A fitted model's guesses for real and hypothetical materials:

LaYSb$_{2}$O$_{8}$ (I$\bar{4}$, tetragonal)
functional: ML-r2SCAN meta-GGA
energy of the next conduction band above the lowest one: 2.06 eV

SrNd$_{2}$O$_{4}$ (Ama2, orthorhombic)
functional: ML-r2SCAN meta-GGA
energy of the next conduction band above the lowest one: 0.54 eV

K$_{2}$YBiCl$_{6}$ (R3, rhombohedral)
functional: ML-r²SCAN+rVV10
energy of the next conduction band above the lowest one: 0.10 eV

GdHBr$_{2}$ (P6$_{3}$/mmc, hexagonal)
functional: ML-r²SCAN+rVV10
energy of the next conduction band above the lowest one: 0.00 eV

Mg$_{3}$Zr$_{2}$O$_{7}$ (Cmcm, orthorhombic)
functional: ML-r2SCAN meta-GGA
energy of the next conduction band above the lowest one: 0.20 eV

Cs2Li2TeSe (P4mm)
functional: ML-r²SCAN+rVV10
energy of the next conduction band above the lowest one: 0.26 eV

BaCa$_{3}$Si$_{4}$O$_{12}$ (C2/c, monoclinic)
functional: ML-r2SCAN meta-GGA
energy of the next conduction band above the lowest one: 0.90 eV

VOCl$_{3}$ (P2$_{1}$2$_{1}$2$_{1}$, orthorhombic)
functional: ML-r²SCAN+rVV10
energy of the next conduction band above the lowest one: 0.00 eV